Estimates for ideal, clean interfaces

ML-r2SCAN+rVV10 run on fcc platinum(111) on top of hcp osmium(10-11) finished: work of separation = 5.56 J m-2
ML-r2SCAN+rVV10 run on tetragonal molybdenum dioxide (100) on top of orthorhombic germanium difluoride (100) (remark: this method failed a lab check: work of separation) finished: work of separation = 0.43 J m-2
ML-r2SCAN+rVV10 run on cubic yttrium dodecaboride (100) on top of CsCl-type NdCd(100) finished: work of separation = 3.72 J m-2
ML-r2SCAN+rVV10 run on trigonal calcium magnesium nitride (0001) on top of trigonal Mg3Nb6O11(0001) finished: work of separation = 1.41 J m-2
ML-r2SCAN+rVV10 run on orthorhombic yttrium monosilicide (010) on top of cubic carbon(111) (remark: this method failed a lab check: work of separation) finished: work of separation = 3.56 J m-2
ML-r2SCAN+rVV10 run on tetragonal copper dialuminide (101) on top of γ′-Cu3Al(100) finished: work of separation = 2.84 J m-2
ML-r2SCAN+rVV10 run on cubic BaNbO3(110) on top of α-V2C(110) finished: work of separation = 2.83 J m-2
ML-r2SCAN+rVV10 run on cubic tantalum nitride (100) on top of hexagonal iron monostannide (0001) finished: work of separation = 2.9 J m-2